Compound; Symmetry; Method; Remark; Result
ZnMo2O7; P21; ML-r²SCAN; -; ratio of bulk modulus to shear modulus 1.48
Ba2MgWO6 (100) covered by NdN (100); -; ML-r²SCAN+rVV10 with HSE06 band edges; 4f levels left out; conduction-band edge of NdN above that of Ba2MgWO6 -1.30 eV